Machine-learning estimates, not calculations

1. interface between iridium (111) and N-terminated ditantalum nitride (0001) (ε-Fe2N type): ML-estimated r2SCAN+rVV10 (remark: this method has passed no lab check, and failed one on pairs that react) work of separation 2.9 J/m²
2. Pnma Cr3C(011) on Pnma NdRhO3(100): ML-estimated r2SCAN+rVV10 (remark: this method failed a lab check: work of separation) work of separation 4.3 J/m²
3. Cmc2_1 bismuth metasilicate (110)/R-3m magnesium cyanamide (01-12) stack: ML-estimated r2SCAN+rVV10 work of separation 0.7 J/m²
4. I4_1/amd tin (110)/Fm-3m ytterbium (110) stack: ML-estimated r2SCAN+rVV10 work of separation 2.3 J/m²
5. P6_3/mmc ruthenium (10-11)/F-43m TiPtGe (110) stack: ML-estimated r2SCAN+rVV10 (remark: this method failed a lab check: work of separation) work of separation 4.7 J/m²
6. Fm-3m actinium dihydride (111)/P6_3/mcm Zr5Al3C (0001) stack: ML-estimated r2SCAN+rVV10 work of separation 1.8 J/m²
7. Fm-3m titanium nitride (100)/I4/mmm TaNi2 (110) stack: ML-estimated r2SCAN+rVV10 work of separation 2.6 J/m²
8. R-3m B6As(0001) on 6H SiC(0001)A: ML-estimated r2SCAN+rVV10 work of separation 3.9 J/m²
9. Cmcm TlI(001) on P2/c ZnWO4(110): ML-estimated r2SCAN+rVV10 work of separation 0.5 J/m²
10. R-3m B13C2 (01-15)/P4/mmm CoPt (001) stack: ML-estimated r2SCAN+rVV10 work of separation 4.5 J/m²
11. Fm-3m zirconium nitride (100)/Fm-3m lanthanum monoselenide (100) stack: ML-estimated r2SCAN+rVV10 work of separation 0.9 J/m²
12. Pm-3m ThTe(111) on I4/mmm In(001): ML-estimated r2SCAN+rVV10 work of separation 1.9 J/m²
13. P6222 NbGe2(10-10) on Pm-3m NbRh3(110): ML-estimated r2SCAN+rVV10 work of separation 4.7 J/m²
14. Pm-3m HoTl (110)/I4/mmm zirconium dihydride (101) stack: ML-estimated r2SCAN+rVV10 work of separation 1.8 J/m²
15. Fm-3m lanthanum antimonide (100)/Fd-3m germanium (100) stack: ML-estimated r2SCAN+rVV10 (remark: this method failed a lab check: work of separation) work of separation 1.1 J/m²
16. I-42m V3S (110)/P6_3mc lead iodide (0001) [4H polytype] stack: ML-estimated r2SCAN+rVV10 (remark: this method failed a lab check: work of separation) work of separation 0.7 J/m²